* amorphous Al88Sc12 oxide: ML-r2SCAN+rVV10 (remark: a learned potential made the glass) density 3.24 g/cm³
* Zr-Ba-Sc-O-N glass (cation ratio Zr:Ba:Sc = 54:24:22, N/(N+O) = 0.68): ML-r2SCAN+rVV10 (remark: a learned potential made the glass) density 5.10 g/cm³
* BGaSrOx glass (B:Ga:Sr = 73:18:9): ML-r2SCAN+rVV10 (remark: a learned potential made the glass) density 2.81 g/cm³
* As–Te–S glass (21 at.% As, 28 at.% Te and 51 at.% S): ML-r2SCAN+rVV10 (remark: a learned potential made the glass) density 3.88 g/cm³
* zirconium bismuth tellurium oxide glass (Bi/(Zr+Bi+Te) = 0.13, Te/(Zr+Bi+Te) = 0.11): ML-r2SCAN+rVV10 (remark: a learned potential made the glass) density 5.88 g/cm³
* InSiSnAlOx glass (In:Si:Sn:Al = 55:22:18:5): ML-r2SCAN+rVV10 (remark: a learned potential made the glass) density 5.70 g/cm³
* amorphous Ga60Si28Zn12 oxide: ML-r2SCAN+rVV10 (remark: a learned potential made the glass) density 4.24 g/cm³
* amorphous Si22Se57Te21: ML-r2SCAN+rVV10 (remark: a learned potential made the glass) density 3.99 g/cm³
* TiGeTaSiOx glass (Ti:Ge:Ta:Si = 31:25:23:21): ML-r2SCAN+rVV10 (remark: a learned potential made the glass) density 4.40 g/cm³
* silicon aluminum sodium oxide glass (Al/(Si+Al+Na) = 0.14, Na/(Si+Al+Na) = 0.09): ML-r2SCAN+rVV10 (remark: a learned potential made the glass) density 2.30 g/cm³
* In–Si–Te–Se glass (16 at.% In, 19 at.% Si, 20 at.% Te and 45 at.% Se): ML-r2SCAN+rVV10 (remark: a learned potential made the glass) density 4.44 g/cm³
* (Hf0.85Zr0.15)O2 glass: ML-r2SCAN+rVV10 (remark: a learned potential made the glass) density 8.93 g/cm³